Estimates for ideal, clean interfaces

1. orthorhombic Nb$_{5}$B$_{6}$(010) deposited on SiC(110) (F$\bar{4}$3m): surrogate r2SCAN+rVV10 (remark: this method failed a lab check: work of separation) interface separation energy 4.6 J/m2
2. bct In(110) deposited on hexagonal Nb$_{3}$Se$_{4}$(10$\bar{1}$0): surrogate r2SCAN+rVV10 interface separation energy 1.3 J/m2
3. cubic CdTe(110) deposited on monoclinic V$_{2}$O$_{5}$(001): surrogate r2SCAN+rVV10 interface separation energy 0.4 J/m2
4. hexagonal Hf$_{5}$Si$_{3}$(10$\bar{1}$0) deposited on cubic ScB$_{12}$(100): surrogate r2SCAN+rVV10 interface separation energy 4.6 J/m2
5. hexagonal Mo$_{2}$GaC(0001) deposited on tetragonal VNi$_{3}$(101): surrogate r2SCAN+rVV10 interface separation energy 5.5 J/m2
6. P63/mmc Nd(0001) on Pm-3m YbIn(111): surrogate r2SCAN+rVV10 interface separation energy 1.9 J/m2
7. Ti(0001)/YB-terminated YB$_{2}$(11$\bar{2}$1) (aluminium diboride type) interface: surrogate r2SCAN+rVV10 (remark: this method has passed no lab check, and failed one on pairs that react) work of interfacial separation per unit area 4 J/m2
8. Fm-3m ThGe(100) on F-43m TiCoSb(110): surrogate r2SCAN+rVV10 (remark: this method failed a lab check: work of separation) interface separation energy 2.2 J/m2